Within ML-r2SCAN, a (100) slab of Rh2Tm3La2 (space group C2/c, monoclinic) is found to have a work function φ of 2.75 eV.

Within ML-r2SCAN, amorphous germanium-antimony-tellurium-sulfur (15 at.% Ge, 8 at.% Sb, 34 at.% Te and 43 at.% S) (remark: a learned potential made the glass) is found to have a low-frequency dielectric constant of 15.6.

Within ML-r2SCAN, Co6Fe2GaZnDy2 (space group Cccm, orthorhombic) is found to have a plasma energy of 3.08 eV.

The (11-20) surface of Ir3AsSe7 (space group R3) was studied in ML-RPBE, where its ΔE_CO* (RPBE) equals -1.87 eV.

K4GeO3 (space group P1, triclinic) was studied in ML-r2SCAN, where its electron effective mass equals 1.95 m₀.

HfGe on AlAs(001) was studied in ML-r2SCAN, where its interfacial energy equals 0.85 J m⁻².

The point defect N_Se in BeZnSe2 (space group I-42d, tetragonal) was studied in ML-r2SCAN with HSE06 band edges (remark: further charges may be stable), where its (−1/0) acceptor level above the valence band equals 0.13 eV.

Within ML-r2SCAN, Mo3Ge (space group Pm-3n, cubic) is found to have an estimated band gap of 0.00 eV.